Estimated by a model fitted to DFT

surrogate r2SCAN+rVV10 gives P213 PdGa(100) on P-31m CdAs2O6(10-10) (remark: this method failed a lab check: work of separation) a work of interfacial separation of 1.55 J m-2.
surrogate r2SCAN+rVV10 gives rutile-type IrO2 (101) grown on monoclinic TaSb2 (10-1) a work of interfacial separation of 2.36 J m-2.
surrogate r2SCAN+rVV10 predicts that monoclinic La2SiO5 (100) grown on cubic Cs2SnCl6 (100) has a work of interfacial separation of 0.34 J m-2.
surrogate r2SCAN+rVV10 predicts that face-centered cubic Al (100) grown on palmierite-type Ba3V2O8 (01-12) (remark: this method failed a lab check: work of separation) has a work of interfacial separation of 0.71 J m-2.
surrogate r2SCAN+rVV10 predicts that marcasite-type NiSb2 (010) grown on hexagonal La (0001) has a work of interfacial separation of 2.85 J m-2.
surrogate r2SCAN+rVV10 predicts that R3m GeTe(11-20) on C2221 Y3TaO7(100) has a work of interfacial separation of 0.73 J m-2.
surrogate r2SCAN+rVV10 predicts that tetragonal Si3Ge (110) [diamond structure (100)] grown on cubic Ge (100) has a work of interfacial separation of 1.75 J m-2.
surrogate r2SCAN+rVV10 predicts that C2/m Ni3Sn4(001) on Fm-3m CsF(100) (remark: this method failed a lab check: work of separation) has a work of interfacial separation of 0.29 J m-2.